# A fitted model's guesses for known or invented materials

C6H16CaN2O11 in C2/c, No. 15
functional: ML-r²SCAN+rVV10
elastic constant (C66): 10.5 GPa

Nb13Ga6Ru13 in P4/mmm
functional: ML-r2SCAN meta-GGA
elastic constant (C66): 99.5 GPa

Ag2 Ba3 Sr4 in C2/m, No. 12
functional: ML-r2SCAN meta-GGA
elastic constant (C66): 6.5 GPa

Sc6Si2SeS3 in C2/m
functional: ML-r2SCAN meta-GGA
elastic constant (C66): 51.7 GPa

Au1 Ga4 Ge1 Mn12 in P1, No. 1
functional: ML-r2SCAN meta-GGA
elastic constant (C66): 66.7 GPa

NaLa(SO3)2 in P21/c
functional: ML-r2SCAN meta-GGA
elastic constant (C66): 24.8 GPa

S1 Sc5 Y6 in C2/m, No. 12
functional: ML-r²SCAN+rVV10
elastic constant (C66): 31.2 GPa

SrAg2SnS4 in I222
functional: ML-r2SCAN meta-GGA
elastic constant (C66): 21.3 GPa

Cu2 Ge1 Hg1 Se1 Te3 in Cm, No. 8
functional: ML-r²SCAN+rVV10
elastic constant (C66): 15.8 GPa

B10 H10 N2 O4 in P21/c, No. 14
functional: ML-r²SCAN+rVV10
elastic constant (C66): 10.9 GPa

Ca2 Ga1 Ru2 in Immm, No. 71
functional: ML-r2SCAN meta-GGA
elastic constant (C66): 50.3 GPa

Ge1 Ni2 S4 in Pnma, No. 62
functional: ML-r2SCAN meta-GGA
elastic constant (C66): 36.5 GPa

IrMnS4 in Cm
functional: ML-r²SCAN+rVV10
elastic constant (C66): 25.4 GPa

Ag1 Ba1 O3 Sc1 in P21/m, No. 11
functional: ML-r2SCAN meta-GGA
elastic constant (C66): 33.2 GPa

Ta2ZnGa3H9O15 in Pc
functional: ML-r²SCAN+rVV10
elastic constant (C66): 49.5 GPa

PtAl5 in I4/mcm
functional: ML-r2SCAN meta-GGA
elastic constant (C66): 63.4 GPa

SrCo2V2O8 in I41cd
functional: ML-r²SCAN+U
elastic constant (C66): 46.3 GPa

B1 S3 Sc4 in Cmmm, No. 65
functional: ML-r²SCAN+rVV10
elastic constant (C66): 62.2 GPa

Ca1 Co2 Ge2 in I4/mmm, No. 139
functional: ML-r2SCAN meta-GGA
elastic constant (C66): 68.8 GPa

In2 O6 Sn3 V4 in Pm, No. 6
functional: ML-r2SCAN meta-GGA
elastic constant (C66): 38.7 GPa

Ag1 Ba1 F1 Te1 in P4/nmm, No. 129
functional: ML-r2SCAN meta-GGA
elastic constant (C66): 17.4 GPa

C2 Cr1 Ni1 Y1 in I-4m2, No. 119
functional: ML-r2SCAN meta-GGA
elastic constant (C66): 131.2 GPa

RbBaScGe4O11 in P-1
functional: ML-r²SCAN+rVV10
elastic constant (C66): 36.6 GPa

Ge4 Mn2 Nb1 Ti1 in Pmma, No. 51
functional: ML-r2SCAN meta-GGA
elastic constant (C66): 92.0 GPa

Au32 Ge7 P8 Si1 in P4/mmm, No. 123
functional: ML-r2SCAN meta-GGA
elastic constant (C66): 24.3 GPa

ZrCuSn2 in P4/nmm
functional: ML-r2SCAN meta-GGA
elastic constant (C66): 68.5 GPa

Ag2 Au7 Pd29 Zn7 in Imm2, No. 44
functional: ML-r2SCAN meta-GGA
elastic constant (C66): 59.4 GPa

Pd3Te in C2/m
functional: ML-r2SCAN meta-GGA
elastic constant (C66): 26.7 GPa

Ba2PdZn2 in C2/m
functional: ML-r2SCAN meta-GGA
elastic constant (C66): 10.0 GPa

B3 Ga1 V12 in P4/mmm, No. 123
functional: ML-r2SCAN meta-GGA
elastic constant (C66): 102.4 GPa

Sc3IrB7 in Cmcm
functional: ML-r2SCAN meta-GGA
elastic constant (C66): 179.7 GPa

PdNi2Si2 in P4/nmm
functional: ML-r2SCAN meta-GGA
elastic constant (C66): 106.3 GPa